{"compound": "W₂Cu₅Ca", "space_group": "Immm", "method": "ML-r²SCAN", "interband ε2 (0.5 eV)": 53}
{"compound": "NbSmSr₂Ra₂O₁₂", "space_group": "P-1", "method": "ML-r²SCAN", "density [g/cm³]": 6.43}
{"compound": "P63/mmc MnTe(10-12) on P63/mmc Mg(0001)", "method": "ML-r2SCAN+rVV10", "shortest distance across [Å]": 2.80}
{"compound": "Li3BS3", "space_group": "Pnma", "system": "Ir on S's site", "method": "ML-HSE", "remark": "further charges may be stable", "transition level below conduction band (0/-1) [eV]": 1.56}